Surrogate-model predictions

compound & functional & remark & W$_{sep}$ [J/m2] \\
\hline
Re(10$\bar{1}$0)/body-centered cubic W(110) & surrogate r2SCAN+rVV10 & - & 5.98 \\
Fm-3m Yb(111) on Pnma Ca2Ge(100) & surrogate r2SCAN+rVV10 & this method failed a lab check: work of separation & 1.06 \\
V(110)/PbF$_2$(110) & surrogate r2SCAN+rVV10 & this method failed a lab check: a work of adhesion's change between two substrates & 1.83 \\
Pm-3m MgPd(100) on Pm-3m Ni3Ge(100) & surrogate r2SCAN+rVV10 & - & 3.49 \\